Surrogate-model predictions (not first-principles results)

KO<sub>2</sub>Tl (space group R-3m, #166) was studied in ML-DFT-HSE06, where its reflectivity below the band gap equals 0.12. Al<sub>4</sub>Ba<sub>6</sub>La<sub>2</sub>O<sub>15</sub> (space group Cc, #9) was studied in ML-DFT-HSE06, where its reflectivity below the band gap equals 0.09. Within ML-DFT-HSE06, Al<sub>3</sub>Ba<sub>5</sub>F<sub>19</sub> (space group I4/m, #87) is found to have a reflectivity below the band gap of 0.037. Within ML-r2SCAN+U and HSE06, CoO<sub>7</sub>Si<sub>2</sub>V (space group C2, #5) is found to have a reflectivity below the band gap of 0.10.